Formula	Space group	Theory	Ionization potential [eV]
triclinic B₃₀H₁₀O₂N₁₀S₁₂(001) surface	P1̄	ML-r2SCAN+rVV10	5.38